| crystal | space group | system | method | remark | formation energy ΔE$_f$ with the Fermi level at the center of the bandgap [eV] |
|---|---|---|---|---|---|
| Y2Te3 | Fddd | interstitial Y, in the growth that favours it most | ML-r²SCAN+rVV10 with HSE06 band edges | further charges may be stable | -1.09 |
| La3PS6 | Cmc21 | La vacancy, in the growth that favours it most | ML-r²SCAN with HSE06 band edges | further charges may be stable | 1.41 |
| TeSe | P1 | H replacing Se (H$_{Se}$), in the growth limit that most favours this defect | ML-r²SCAN+rVV10 with HSE06 band edges | further charges may be stable | 1.53 |
| zinc metagermanate | R3c | Cr replacing Zn (Cr$_{Zn}$), in the growth limit that most favours this defect | ML-r²SCAN with HSE06 band edges | further charges may be stable | -1.00 |